Ba<sub>2</sub>MnAlN<sub>3</sub> (space group R3, no. 146) | ML-r2SCAN meta-GGA | ε<sub>∞</sub> (r2SCAN) 7.93